Estimates, from a fitted model

Columns: ML-estimated out-of-plane lattice constant [Å]; ML-estimated thermal conductivity [W/(m K)]; ML-estimated Debye temperature Θ_D [K]; ML-estimated atomic volume [Å^3]
P-3 Cu5Cr2CsNO10 = 9.48 1.92 318 13.3
R-3m K2Ni3S2 = 16.06 8.4 237 22
P4/nbm Cu4GdCs = 7.63 18.8 172 22
I4/mmm EuPd1.96Au0.04Si2 = 10.27 19.7 270 17.7
P-31c ScAg3Br6 = 10.82 0.332 129 28
I4 ReBr4N = 7.20 1.29 120 29
P6/mmm La3Ni9.06B5.94 = 4.937 25.6 456 12.4
P63mc Ga7C3N3 = 18.46 15.9 531 12.1
R3m Cr0.04TeSn0.96 = 10.42 1.66 190 31
P63 Bi3BTe0.4S0.6O9 = 6.76 1.12 279 13.8
P-3m1 Sr0.51Ca0.49Al2Ge2 = 9.94 4.41 342 22
P63cm Cs3N = 10.33 0.74 86.3 45
P42/mcm Cu2CeCs2Se4 = 15.42 0.82 174 29
R-3m AgScTe2 = 10.03 1.04 183 26
P-421c GeH8Br4O4 = 6.93 1.13 201 15.3
P63cm KCuI3 = 12.50 0.449 117 37
P63/mmc AgZnSb = 8.06 18.7 186 21
P4/mmm BaK2As4O12 = 10.70 1.74 329 15.8
P63mc ZnCsPH12S10 = 8.46 0.90 213 17.3
P6/mmm YGa1.64Al0.36 = 4.432 19.1 349 21
P-31m Cu5Ge2O6 = 7.28 2.49 305 12.4
P-62m MgTiNd = 6.42 4.90 244 25
P42/mnm CaVPO6 = 6.24 3.61 515 12.0
P4/mbm Y0.05Gd0.95B4 = 4.092 29.9 687 10.4
P-62m PtMgDy = 3.797 15.7 209 21
P-62m HoSiPd = 4.219 13.1 299 18.1
R-3m Zn17Sc2 = 11.01 39.1 388 15.4
P63/mcm Zr3Se2In3 = 11.38 8.6 261 22
P-62m Nd2Cu6Ge3 = 5.16 14.2 324 16.5
I4/mmm Au2Cu2Ce = 7.31 21.0 189 18.3
I-42m Zn0.36Mn0.64In2Te4 = 13.94 1.29 169 33
R-3m Ta10.97Co2.03 = 14.69 21.5 258 17.0